Neural-network predictions for materials that may not exist (not calculations):

compound & symmetry & theory & remark & result \\
\hline
AgClGeTe(001) slab & Pmma & ML-r2SCAN+rVV10 & - & E$_{vac}$ − E$_{VBM}$ 5.4 eV \\
Pnnm PtO2(110) on P4/nmm PrSF(001) & - & ML-r2SCAN+rVV10 with HSE06 band edges & 4f levels left out & valence band offset of PtO$_{2}$ with respect to PrSF 0.1 eV \\
Y3Zr2Cd2Ga2 & Pm & ML-r2SCAN meta-GGA & - & intraband plasma frequency 2.0 eV \\
Ag$_{2}$Cs$_{2}$La$_{2}$O$_{11}$Sb$_{4}$ & Pc & ML-r2SCANh & - & ion-clamped dielectric constant 3.8 \\